- orthorhombic AcNbO₄ (#64): ML-DFT-HSE06 estimated bandgap 5.21 eV
- CsMnScSe3 (Cmcm), (010) surface: ML-r²SCAN+rVV10 E_vac − E_VBM 2.53 eV
- tetragonal AgIn₅Se₈ (#111), substitutional P impurity at the Se site (P_{Se}), in the growth that favours it most: ML-r²SCAN+rVV10 with HSE06 band edges (remark: further charges may be stable) energy of defect formation with the Fermi level at the gap centre 1.10 eV
- PdAs₂ contact to ZnO (101̄0): ML-r²SCAN with HSE06 band edges (remark: this method failed a lab check) Φ_Bn 0.27 eV